Surrogate-model predictions

Crystal  Functional  Remark  Work of separation [J/m^2]
NiSb (10-10) [P63/mmc]/Zn2V2O7 (110) [C2/m] interface  estimated r2SCAN+rVV10  this method failed a lab check: work of separation  0.43
TiO2 (101) (anatase structure) with a Tl (0001) overlayer  estimated r2SCAN+rVV10  this method failed a lab check: a work of adhesion's change between two substrates  0.5
NbSi2 (10-11) [P6222]/BeSiN2 (010) [Pna21] interface  estimated r2SCAN+rVV10  this method failed a lab check: work of separation  2.17
ZrC (100) [Fm-3m]/Bi (01-12) [R-3m] interface  estimated r2SCAN+rVV10  -  1.45
AgCuS (001) [Cmcm]/ZnS (111)A [F-43m] interface  estimated r2SCAN+rVV10  -  1.59
P63/mmc Ho(0001) on Cmcm ZrSi2(001)  estimated r2SCAN+rVV10  -  3
W (110) [Im-3m]/La2SiO5 (100) [P21/c] interface  estimated r2SCAN+rVV10  this method failed a lab check: work of separation  1.35
NbPd3 (001) [I4/mmm]/LaMg3 (100) [Fm-3m] interface  estimated r2SCAN+rVV10  -  2.92
Sr2Ru3O10 (10-1) [C2/m]/Cu6Sn5 (001) [C2/c] interface  estimated r2SCAN+rVV10  -  1.81
Na3Sb (0001) [P63/mmc]/AlGaN2 (010) [Pmc21] [wurtzite (10-10)] interface  estimated r2SCAN+rVV10  -  0.92
YH2 (111) [Fm-3m]/Ge2As2Te5 (0001) [P-3m1] interface  estimated r2SCAN+rVV10  this method failed a lab check: work of separation  1.06
Ta2Se (001) [P4/nmm]/Nb3Pt (100) [Pm-3n] interface  estimated r2SCAN+rVV10  -  1.76
Hf (0001) [P63/mmc]/FeP2 (010) [Pnnm] interface  estimated r2SCAN+rVV10  this method failed a lab check: work of separation  4.09
LiAlGe (110) [F-43m]/CaZrO3 (001) [Pnma] interface  estimated r2SCAN+rVV10  -  1.75
Im-3m W(111) on P21/m ZrSe3(101)  estimated r2SCAN+rVV10  this method failed a lab check: work of separation  2.65
Hf (0001) [P63/mmc]/RbF (100) [Fm-3m] interface  estimated r2SCAN+rVV10  this method failed a lab check: work of separation  0.82
R-3m B(11-20) on P4/nmm PrOI(001)  estimated r2SCAN+rVV10  -  0.33
WB2 (10-12) [P63/mmc]/MoSi2 (101) [I4/mmm] interface  estimated r2SCAN+rVV10  -  3.17
TiSi2 (111) [Fddd]/TmTl (100) [Pm-3m] interface  estimated r2SCAN+rVV10  -  2.92
LaBi (100) [Fm-3m]/BaNbO3 (100) [Pm-3m] interface  estimated r2SCAN+rVV10  -  1.02
Fm-3m NiSi2(111) on P63/mmc NbSe2(0001)  estimated r2SCAN+rVV10  -  0.79
ZrRu (110) [Pm-3m]/KLaTe2 (10-14) [R-3m] interface  estimated r2SCAN+rVV10  this method failed a lab check: work of separation  1.45
WC (11-20) [P-6m2]/TiN (100) [Fm-3m] interface  estimated r2SCAN+rVV10  -  2.37
NbC (001) (rock salt type) with a CuAu (101) overlayer  estimated r2SCAN+rVV10  this method has passed no lab check, and failed one on pairs that react  1.95
InN (0001)B [P63mc]/Cu2ZnSiS4 (010) [Pmn21] interface  estimated r2SCAN+rVV10  -  1.12
I4/mcm Ta2B(101) on P6/mmm LaZn5(0001)  estimated r2SCAN+rVV10  -  3.56
P63/mmc CaIn2P2(0001) on Fm-3m BaTe(100)  estimated r2SCAN+rVV10  -  0.77
BaZnF4 (110) [Cmc21]/NiO (100) [Fm-3m] interface  estimated r2SCAN+rVV10  -  1.02
ZrN (100) [Fm-3m]/BaAgSb (10-10) [P63/mmc] interface  estimated r2SCAN+rVV10  this method failed a lab check: work of separation  0.69
P4/nmm NdSF(001) on Pnma PrScO3(100)  estimated r2SCAN+rVV10  -  1.03
Zr3AlN (021) [Cmcm]/ZnSiN2 (010) [Pna21] interface  estimated r2SCAN+rVV10  this method failed a lab check: work of separation  3.07
Pm-3m RuAl(110) on Pbcn V2C(010)  estimated r2SCAN+rVV10  -  4.51